Calculated results with some random noise added

| Crystal | System | Method | Transition level above valence band (+3/+2) [eV] |
|---|---|---|---|
| B4 zinc oxide | copper–nitrogen defect pair (Cu_Zn–N_O) | approximate HSE06 | 0.22 |